Q: What does ML-r²SCAN+rVV10 give for Hf<sub>0.66</sub>Sc<sub>0.34</sub>O<sub>0.732</sub>N<sub>0.732</sub> glass (remark: a learned potential made the glass)?
A: The E<sub>form</sub> is -2.73 eV per atom.